* ScZrAg4 (P4/mmm), Sc and Zr on each other's sites, charge: 0: ML-r2SCAN site-exchange energy for two neighboring atoms -0.03 eV
* SrCa(O2)2 (R-3), Ca and O on each other's sites, charge: 0: ML-r2SCAN site-exchange energy for two neighboring atoms 4.83 eV
* Ca6ZrO8 (Fm-3m), Ca and Zr on each other's sites, charge: 0: ML-r2SCAN site-exchange energy for two neighboring atoms 1.80 eV
* Sc4ZrN5 (I4/m), Sc and N on each other's sites, charge: 0: ML-r2SCAN site-exchange energy for two neighboring atoms 11.98 eV
* Ba2Ti6O11N2 (C2/m), N and Ba on each other's sites, charge: 0: ML-r2SCAN site-exchange energy for two neighboring atoms 7.15 eV
* Y4Ru3S (P4/mmm), S and Ru on each other's sites, charge: 0: ML-r2SCAN site-exchange energy for two neighboring atoms 1.77 eV
* Sr2VScO6 (No. 87), V and Sc on each other's sites, charge: 0: ML-r2SCAN site-exchange energy for two neighboring atoms 1.59 eV
* Hf5Ge4 (P63/mcm), Ge and Hf on each other's sites, charge: 0: ML-r2SCAN site-exchange energy for two neighboring atoms 4.46 eV
* ZrTa5P3 (No. 11), Ta and Zr on each other's sites, charge: 0: ML-r2SCAN site-exchange energy for two neighboring atoms 0.67 eV
* NiPd2Al (No. 225), Al and Pd on each other's sites, charge: 0: ML-r2SCAN site-exchange energy for two neighboring atoms 1.06 eV
* La3Au7Ga4 (No. 12), Au and Ga on each other's sites, charge: 0: ML-r2SCAN site-exchange energy for two neighboring atoms -0.03 eV
* ThCr2Si2 (I4/mmm), Si and Cr on each other's sites, charge: 0: ML-r2SCAN site-exchange energy for two neighboring atoms 2.30 eV
* Co4Ni5 (No. 139), Co and Ni on each other's sites, charge: 0: ML-r2SCAN site-exchange energy for two neighboring atoms 0.00 eV
* BaMnO2At (Cmcm), Ba and At on each other's sites, charge: 0: ML-r2SCAN+U site-exchange energy for two neighboring atoms 5.48 eV
* PrAuGa3 (I4mm), Ga and Pr on each other's sites, charge: 0: ML-r2SCAN+rVV10 site-exchange energy for two neighboring atoms 3.56 eV
* Cs2KHoF6 (No. 14), K and Cs on each other's sites, charge: 0: ML-r2SCAN site-exchange energy for two neighboring atoms 0.27 eV
* HfNi3 (No. 164), Ni and Hf on each other's sites, charge: 0: ML-r2SCAN site-exchange energy for two neighboring atoms 2.92 eV
* Fe2WO6 (No. 136), Fe and W on each other's sites, charge: 0: ML-r2SCAN site-exchange energy for two neighboring atoms 1.21 eV
* orthorhombic CaPbO3, Ca and Pb on each other's sites, charge: 0: ML-r2SCAN site-exchange energy for two neighboring atoms 1.24 eV
* Au5Al4 (No. 71), Al and Au on each other's sites, charge: 0: ML-r2SCAN site-exchange energy for two neighboring atoms 0.76 eV
* Zn2Ga2O5 (Pbca), Ga and Zn on each other's sites, charge: 0: ML-r2SCAN site-exchange energy for two neighboring atoms 0.35 eV
* Li5La6V8N3 (No. 8), La and N on each other's sites, charge: 0: ML-r2SCAN site-exchange energy for two neighboring atoms 3.80 eV
* MgIr (Pm-3m), Mg and Ir on each other's sites, charge: 0: ML-r2SCAN site-exchange energy for two neighboring atoms 1.40 eV
* MgHgTe2 (No. 122), Hg and Mg on each other's sites, charge: 0: ML-r2SCAN+rVV10 site-exchange energy for two neighboring atoms 0.05 eV